These notes report only estimates from a machine-learned model of what the named methods would give, not calculations or measurements. Some random noise has been added.

For the segregation energy per dopant atom for interstitial Au at an interface site in the TiGe2 (C54)/Ge(111) stack (remark: an idealized interface), the ML-estimated r2SCAN value is about -1.67 eV.
The ML-estimated r2SCAN functional places the energy of segregation (dopant at the optimal interface site minus dopant in the semiconductor) for substitutional Sn on the Si site in the interfacial region of Sn/Si(111) (remark: an idealized interface) at about -0.12 eV.
For reference, the ML-estimated r2SCAN interface segregation energy (lowest-energy interface site minus semiconductor bulk site) for Be substituting for Si at the junction of Sr and Si(001) (remark: an idealized interface) is -1.6 eV.
The ML-estimated r2SCAN result for the segregation energy (final minus initial energy as the dopant leaves the semiconductor interior for the best interface site) of B occupying one Si site at the junction of Ti3Rh5 (relaxed from COD 1523696) and Si(111) (remark: an idealized interface) is -0.5 eV.
For Ni at an interstitial site at an interface site in the ErS/Si(111) stack (remark: an idealized interface), the energy of segregation (dopant at the optimal interface site minus dopant in the semiconductor) at the ML-estimated r2SCAN level of theory is -0.8 eV.
For an interface between VB and Ge(001) containing substitutional P (remark: an idealized interface), the dopant segregation energy expected from ML-estimated r2SCAN is -1.7 eV.
In ML-estimated r2SCAN, the best-site segregation energy (interface minus semiconductor interior) associated with the As_Ge substitutional defect in the interfacial region of ZrRu/Ge(110) (remark: an idealized interface) is -1.4 eV.
ML-estimated r2SCAN puts the interface segregation energy for an interstitial Pd atom sitting between the Hf5Ge3 (Mn5Si3 type) film and the Si(110) surface (remark: an idealized interface) at -2.26 eV.
[ML-estimated r2SCAN] The segregation energy per dopant atom for Ni at an interstitial site at the interface of Si(111) with an overlayer of Mo8P5 (remark: an idealized interface) is -1.14 eV.
What does ML-estimated r2SCAN give for the energy of segregation (dopant at the optimal interface site minus dopant in the semiconductor) of one Pd atom in an interstitial position at the boundary between SiGe(110) and a film of Tl (remark: an idealized interface)? -1.53 eV.
